Estimates, from a fitted model

Table. ML-estimated θ_D [K].
Mn2.15Ir5Si0.2B1.8: 300
Mo0.18W0.82S2: 270
CeW2Si2C: 360
Na5V2O12 (C2/m): 380
Sr2Mo3(AsO)2: 300
Fe0.97Os0.03Sb2: 350
LiCePb: 200
Ba2Sn: 140
BrCl5: 140
H7PC4N2: 290
La3P6Pd20 (Fm-3m): 240
Co2Ge2O7: 500
NbInCu2: 270
MnLaNiI: 180
LuIr4V2 (I4/mmm): 290
TlBi3PbO6: 180
CrN2: 1000
Mo4Pt2O (Fd-3m): 330
Ta4NiGe: 330
Na2GeAs2: 230
Re0.3Fe1.7GeN: 400
Ho2RhMg3: 240
Zr3As2: 320
CaBe2Sb2 (P-3m1): 320